Estimated by a model fitted to DFT

| Compound | Functional | Remark | Work of separation (WoS) [J/m2] |
|---|---|---|---|
| tetragonal YSi2(103)/stannite Ag2ZnSnS4(001) | ML-predicted r2SCAN+rVV10 | this method failed a lab check: work of separation | 0.88 |